Estimates from a network trained on simulations for possibly hypothetical materials:

When CaSrMgAsP (Cmc21) is calculated with ML-r²SCAN+rVV10, the hole density of states mass is 0.86 m_e.
We ran ML-r²SCAN+rVV10 on cesium sodium gallium phosphide (Cs2NaGaP2) (Ibam) and found that its distance to the next conduction band is 0.25 eV.